Estimates from a network trained on simulations for known or invented materials (not simulated directly):

| Crystal | Method | Remark | ΔE<sub>c</sub> (second layer relative to the first layer) [eV] |
|---|---|---|---|
| Ge/In<sub>0.875</sub>Al<sub>0.125</sub>P heterostructure (substrate: InP(001)) | ML-HSE06 + spin-orbit coupling | this method failed a lab check | 0.35 |